Formula	Symmetry	System	Functional	Remark	Transition level above valence band (+1/0) [eV]
tetragonal Cd<sub>2</sub>SnSiAs<sub>4</sub>	I-4	substitutional Pd impurity at the Sn site	ML-HSE	further charges may be stable	0.2